# Values estimated by a neural network for real and hypothetical materials (not calculations)

With ML-PBEsol+U, we obtain for scheelite-type EuMoO4 a total (electronic + ionic) dielectric constant of 14.

Calculations on the (010) surface of Po2ThO6 (Pbcn) with ML-r2SCAN+rVV10 yield an E_surf of 0.8 J m-2.